Estimates, from a fitted model

ML-estimated lattice parameter [Å]:
Al₀.₈₅In₀.₁₅ (Fm3̄m): 5.16
AlB₂Pd (Fm3̄m): 5.87
Er₁₅Ge₄₄Co₅₂ (P6̄m2): 4.92
La₂Co₂.₄₉₁₄Ni₀.₄₃₉₆ (I4̄3d): 7.6
Yb₂HoSi₂ (I4/mmm): 5.90
KSi₃ (I4/mcm): 9.9
LiMn3Be3B3O9F4 (R3m): 8.4
Re₃Na₃S₄I₄ (Fm3̄m): 11.1
PtMnEr (P6̄2m): 6.6
Ag₂ErSb (Fm3̄m): 6.9
Sn₂CeEu₃ (P3̄m1): 5.06
BP₁₂Ru₄ (Im3̄): 8.2
Cd₀.₉₃Cu₀.₀₇S (P6₃mc): 4.44